Properties predicted by machine learning (not calculations)

tetragonal Ti4VZn5 intermetallic (P4/mmm)
functional: ML-r2SCAN
bulk elastic modulus: 118 GPa

melt-quenched amorphous Sc-doped TeO2 (17 cation % Sc)
functional: ML-r2SCAN
remark: a learned potential made the glass
formation energy: -1.72 eV/atom

monoclinic Ba3Fe10TiO20 (barium iron titanium oxide) (C2/m)
functional: ML-r2SCAN+U
electron effective mass m*: 9.9 m0

La5Sb3Cu2Zn15 (P-1)
functional: ML-r2SCAN
ΔEf: -0.47 eV/atom

P4mm BaTiO3(110) with a R3m MoS2(0001) overlayer, fit 3
functional: ML-r2SCAN+rVV10 with HSE06 band edges
Ev(MoS2) - Ev(BaTiO3): 1.47 eV

monoclinic CaC2O2N2 (Cc), (22-3)-oriented surface, from the bulk band edges
functional: ML-r2SCAN
E_vac − E_VBM: 6.69 eV

tetragonal HfZrO4 (hafnium zirconium oxide) (P4/nbm), neutral Hf vacancy, Hf-rich limit
functional: ML-r2SCAN+rVV10
energy of formation: 15.66 eV

1L Bi2Se3 contacted by Cu(100)
functional: ML-r2SCAN+rVV10
unrelaxed interfacial cleavage energy: 1.52 J m⁻²

monolayer Sb2Te3 on 1T-TaSe2
functional: ML-r2SCAN+rVV10 with HSE06 band edges
remark: this method failed a lab check
n-type barrier height: 0.39 eV

1L MoSSe (Se side down) contacted by Au(100)
functional: ML-r2SCAN+rVV10 with HSE06 band edges
remark: this method failed a lab check
n-type barrier height: 0.94 eV

amorphous nickel-titanium-tantalum-boron (51 at.% Ni, 20 at.% Ti, 7 at.% Ta and 22 at.% B)
functional: ML-r2SCAN
remark: a learned potential made the glass; the modulus is about 15% above a fully relaxed glass's
Young's modulus of elasticity: 160 GPa

monoclinic As2TeSe2 (C2/m), (10-1)-oriented surface
functional: ML-r2SCAN
E_vac − E_VBM: 5.19 eV

AuBe5-type ZrCu5
functional: ML-r2SCAN
Drude plasma energy ħΩ_p: 3.89 eV

Pm-3m KTaO3(110) on P-3m1 Sb2Te(0001)
functional: ML-r2SCAN+rVV10
remark: this method failed a lab check
work of separation per unit area: 0.29 J m⁻²

melt-quenched amorphous Si24.3Y7La3.9O64.9
functional: ML-HSE06
remark: a learned potential made the glass
estimated energy gap including band tails: 5.84 eV

melt-quenched amorphous Ge22.5Y8Si4.2O65.3
functional: ML-r2SCAN+rVV10
remark: a learned potential made the glass
ρ: 4.22 g/cm3